Machine-learning estimates, not calculations

- SiO2, interstitially diffusing Sb with charge +1, α-quartz: ML-r2SCAN long-range migration barrier 0.6 eV
- orthorhombic NiSi, Co_Si + V_Si complex: estimated r2SCAN migration energy 1.64 eV
- anatase TiO2, F(i) carrying total charge -1: surrogate HSE06 energy barrier for diffusion (excluding formation) 0.55 eV
- AlN (P63mc), interstitial B diffusion, wurtzite, charge +1: ML-estimated r2SCAN activation energy for migration 1.24 eV